ML estimates for known or invented materials (not simulated directly):

NiHfF6 (R-3), (01-12) surface by ML-r2SCAN+U → ionization energy 9.15 eV
MoW on amorphous ZrO2 with 4.5 O/nm² between them by ML-r²SCAN (remark: a learned potential made the glass; this method failed a lab check) → effective work function 4.19 eV
Hf6NiBiSb3 (P3) by ML-GGA-PBEsol → phonon-limited resistivity at 300 K 69 μΩ cm
a-Dy2Hf2O7/1L WSe2 heterojunction by ML-r2SCAN with hybrid band edges (remark: a learned potential made the glass; this method failed a lab check; 4f levels left out) → electron barrier 2.33 eV
Te3SeO8 (P-1, no. 2), (021)-oriented surface, from the bulk band edges by ML-r²SCAN → ionization energy 6.24 eV
AlP(001) with a VNi2Ga overlayer by ML-r²SCAN → interface energy 0.65 J/m²
Sr5Nb4O15 (P-3c1, no. 165), (0001)-oriented surface by ML-r²SCAN → ionization energy 5.55 eV
cubic FeNi3(110)/cubic CoCr2O4(110) interface, fit 2 by ML-r2SCAN+rVV10 (remark: this method failed a lab check) → work of separation 2.33 J/m²